Surrogate-model predictions (not first-principles results):

ML-r²SCAN predicts that trigonal Ga8V3HfBa3 (P3m1) has an unscreened plasma frequency of 2.02 eV.
ML-r²SCAN+rVV10 gives tetragonal Ni6V4Ge2S11 (I4mm) an unscreened plasma frequency of 1.30 eV.